Estimates, from a fitted model

Columns: ML-estimated total thermal conductivity [W/(cm K)]; ML-estimated Debye temperature θ_D [K]
CsBa<sub>2</sub>Cl<sub>5</sub> is 0.0080 191
Ba<sub>0.6</sub>Sr<sub>0.4</sub>ZrO<sub>3</sub> is 0.034 526
CuCo<sub>0.64</sub>Sn<sub>1.36</sub>S<sub>4</sub> is 0.011 291
ZnGeO3 is 0.072 491
YErTmLuSi<sub>4</sub>O<sub>14</sub> (#12) is 0.038 498
HoSbSi is 0.15 300
SmGaO3 is 0.061 513
AgS<sub>2</sub>Sc is 0.014 264